At the ML-r2SCAN+U and HSE06 level, orthorhombic Ni3O(OH)4 (#62) shows a static dielectric constant κ of 7.0. At the ML-r2SCAN meta-GGA level, triclinic WSb2S6 (#2) shows a static dielectric constant κ of 26.3.